{"formula": "AlTi₂Si₂", "sg": "P4/mbm", "xc": "ML-r2SCAN", "plasma frequency [eV]": 2.95}
{"formula": "Fe2RuNi", "sg": "Cmmm", "xc": "ML-r2SCAN", "plasma frequency [eV]": 4.83}